Sc8Pd12S21O3 (Im-3m) was studied in ML-evGW0, where its predicted bandgap equals 1.21 eV.
4H-SiC with an a-Hf₀.₇Al₀.₃O₁.₁₃N₀.₄₈ overlayer was studied in ML-r²SCAN with hybrid band edges (remark: a learned potential made the glass; this method failed a lab check), where its ΔEc (insulator relative to the semiconductor) equals 0.35 eV.
Within an ML model of a learned potential, amorphous magnesium silicon oxynitride (Mg₀.₆₃Si₀.₃₇O₀.₆₉₉N₀.₄₄₇) is found to have a density of 2.86 g cm⁻³.
Sc2Ge2O7 (P41212) was studied in ML-r²SCAN (remark: without LO-TO splitting), where its highest Γ-point phonon frequency equals 904 cm-1.